According to ML-r²SCAN, the Ti-Ni-Cd compound Ti$_{3}$Ni$_{2}$Cd$_{3}$ (P4/mmm) has an elastic shear modulus of 43.5 GPa.
According to ML-r²SCAN, the Pr-Ti-Zn-Cu compound Pr$_{2}$Ti$_{3}$Zn$_{18}$Cu$_{2}$ (P2/m) has an elastic shear modulus of 55 GPa.